Estimates for ideal, clean interfaces

{"formula": "monoclinic CoGe(100)/cubic La(111) interface", "xc": "surrogate r2SCAN+rVV10", "work of separation (WoS) [J/m2]": 3.03}
{"formula": "P63/mmc MnAs(10-11) on Pm-3m TmMg(110)", "xc": "surrogate r2SCAN+rVV10", "work of separation (WoS) [J/m2]": 2.55}